Formula, Symmetry, Case, Method, Remark, Result
amorphous Si82P18 oxynitride with 42% N, -, -, ML-r2SCAN+rVV10, a learned potential made the glass, mass density 2.67 g cm⁻³
(101) Fe2Zn surface, I4/mmm, -, ML-r2SCAN, -, γ_surf 2.10 J/m2
Ba4RuO6, R-3c, (21-31) surface, ML-r2SCAN, -, γ_surf 0.79 J/m2
amorphous C40N31Si29 at 2.791 g/cm³, -, -, ML-r2SCAN+rVV10, a learned potential made the glass, Young's modulus 256 GPa